Surrogate-model predictions

cubic YPtSb(100) on a cubic MgO(100) substrate by estimated r2SCAN+rVV10 -> interface separation energy 0.66 J m⁻²
Fm-3m NiSi2(110) on R-3m LiPb(11-20) by estimated r2SCAN+rVV10 -> interface separation energy 1.13 J m⁻²
Cu(111) on SrMoO3(110) (cubic perovskite structure) by estimated r2SCAN+rVV10 (remark: this method has passed no lab check, and failed one on pairs that react) -> work of interfacial separation per unit area 1.4 J m⁻²
cubic Ag2O(110) on an orthorhombic Sc2Te3(001) substrate by estimated r2SCAN+rVV10 -> interface separation energy 1.53 J m⁻²
cubic CoSi(100) on a cubic Ta(110) substrate by estimated r2SCAN+rVV10 -> interface separation energy 4.53 J m⁻²
P63mc BeO(10-10) on Pnnm CaBr2(010) by estimated r2SCAN+rVV10 -> interface separation energy 0.71 J m⁻²
Fm-3m Pb(111) on F-43m TiNiSn(100) by estimated r2SCAN+rVV10 (remark: this method failed a lab check: work of separation) -> interface separation energy 1.72 J m⁻²
P213 CoSi(111) on P42/mnm TiO2(101) by estimated r2SCAN+rVV10 (remark: this method failed a lab check: work of separation) -> interface separation energy 1.61 J m⁻²